compound; symmetry; functional; interband part of Im ε(ω) at a photon energy of 3 eV
Nb6SiIr; Amm2; ML-r2SCAN; 19